Values estimated by a neural network for known or invented materials.

Calculations on the Hg0.6875Cd0.0625Mg0.25S0.875Se0.125–Zn0.5Mg0.5S0.5Se0.5 heterointerface on In0.25Al0.75As(001) with ML-HSE06+SOC (remark: this method failed a lab check) yield an Ev(Hg0.6875Cd0.0625Mg0.25S0.875Se0.125) - Ev(Zn0.5Mg0.5S0.5Se0.5) of 0.4 eV.

With ML-r2SCAN+rVV10, we obtain for melt-quenched amorphous Ge0.11Sb0.12Se0.62S0.15 (remark: a learned potential made the glass) a mass density (ρ) of 4.2 g/cm3.